the (310) cubic intermetallic Sc12Fe6In surface in Im-3 was studied in an ML model of the study of adsorption in HSE06 (starting from r²SCAN's structures), where its HSE06 adsorption energy of COOH equals -3.17 eV.
Within ML-RPBE, the (001) orthorhombic scandium gold tin nitride Sc4AuSnN surface in Cmcm is found to have a DFT (RPBE) adsorption energy for H* of -0.38 eV.
the (111) cubic palladium cadmium phosphide PdCdP surface in F-43m was studied in ML-RPBE, where its RPBE adsorption energy of OH equals -0.02 eV.
Within ML-RPBE, the (100) surface of Pb2HfTiO6 in I4mm is found to have a RPBE adsorption energy of OH of 0.68 eV.
Within ML-RPBE, the (001) monoclinic C9Ge2Mg4Ta6V6 surface in C2/m is found to have a DFT (RPBE) adsorption energy for S* of -1.07 eV.
Within an ML model of the study of adsorption in HSE06+D4 (starting from r²SCAN's structures), the (111) cubic calcium nickel germanide CaNi2Ge surface in Fm-3m is found to have a H adsorption energy (HSE06+D4) of -0.83 eV.
The (10-12) surface of Zr5Sn3 in P63/mcm was studied in ML-r2SCAN, where its oxygen adsorption energy calculated with the r²SCAN functional equals -3.34 eV.
the (110) tetragonal ordered Zr0.5Ti1.5As surface in I4mm was studied in ML-r2SCAN, where its E_ads of OH (r2SCAN) equals -2.74 eV.
the (011) orthorhombic As6IrPt2Rh2Zn surface in Pmn2_1 was studied in ML-RPBE, where its DFT (RPBE) adsorption energy for O* equals 1.13 eV.
The (010) surface of Ca16Pt15AuGe7Si24B in P1 was studied in ML-r2SCAN, where its oxygen adsorption energy calculated with the r²SCAN functional equals -1.59 eV.
the (112) tetragonal Al5Ba3Co3Pt6Zn surface in I-4m2 was studied in ML-BEEF-vdW, on RPBE's structures, where its H adsorption energy (BEEF-vdW) equals -0.46 eV.
A (100) slab of cubic CsCl (cesium chloride) in Pm-3m was studied in an ML model of the study of adsorption in HSE06+D4 (starting from r²SCAN+rVV10's structures), where its E_ads of CO (HSE06+D4) equals -0.12 eV.